Surrogate-model predictions for real and hypothetical materials (not calculations).

Crystal	Symmetry	Theory	Result
Y6SiP2Se3	C2/m	ML-r2SCAN meta-GGA	interband ε2 (2 eV) 5.8
Rb3LaBi2S6	C2/m	ML-r2SCAN+SOC	valence spin splitting coefficient α 0.000 eV Å
In2Zn4Hf3	I-43m	ML-r2SCAN meta-GGA	wavelength (dip in reflectance) 447 nm
Ba2Ge2Al2B(100) slab	C2/m	ML-r2SCAN meta-GGA	tensile surface stress averaged over directions 0.4 N/m